Surrogate-model predictions

monoclinic HfO2, Y on Hf's site next to a vacancy of Hf
functional: estimated HSE06
remark: shallow levels aren't counted
thermodynamic charge transition level (0/-1) from the valence band: 1.11 eV

alpha-GaN, K on the Ga sublattice next to Ge at a site normally held by Ga
functional: estimated HSE06
remark: shallow levels aren't counted
energy of the +2/+1 transition above the valence band top: 0.02 eV

rhombohedral LaAlO3 in R-3c, first-neighbour pair formed by a single W atom replacing La and a single Sc atom replacing La
functional: estimated HSE06
remark: shallow levels aren't counted
transition level above valence band (-1/-2): 4.97 eV

diamond cubic Si in Fd-3m, complex of Li at an interstitial site and the Ag-on-Si substitution at nearest-neighbour separation
functional: ML-predicted HSE06
remark: shallow levels aren't counted
E(+1/0) − E_VBM: 0.36 eV

β-Ga2O3, interstitial Ga atom directly beside La substituting for Ga
functional: ML-estimated HSE06
remark: shallow levels aren't counted
+3/+1 charge-state transition energy above the VBM: 3.62 eV

alpha-quartz SiO2 in P3221, complex of a Re_Si substitution and the Si vacancy
functional: estimated HSE06
remark: shallow levels aren't counted
transition level above valence band (+1/0): 2.4 eV

rutile GeO2, Be_Ge-Mg_Ge complex
functional: ML-HSE06
remark: shallow levels aren't counted
ε(-2/-3) − E_V: 2.02 eV

monoclinic ZrO2, F_O-Lu_Zr pair
functional: surrogate HSE06
remark: shallow levels aren't counted
(+1/0) level measured from the valence band maximum: 0.27 eV